Calculated results with some random noise added

Crystal  Symmetry  System  Functional  Remark  Result
4H-SiC  P63mc, No. 186  nearest-neighbor N(i)–As(Si) pair  approximate hybrid DFT (HSE06)  -  transition level above valence band (+2/+1) 0.4 eV
orthorhombic HfO2  Pca21, No. 29  nearest-neighbor Ta(Hf)–N(O) pair  approximate hybrid DFT (HSE06)  some electrons of N_O–Ta_Hf(-6) may be the host's own; N_O–Ta_Hf(-6) may not be converged; some electrons of N_O–Ta_Hf(-8) may be the host's own; N_O–Ta_Hf(-8) may not be converged  transition level above valence band (-6/-8) 6.26 eV